RbNi1.99Pd0.01Se2 has a room-temperature ML-estimated electrical resistivity ρ of 46 μΩ-cm.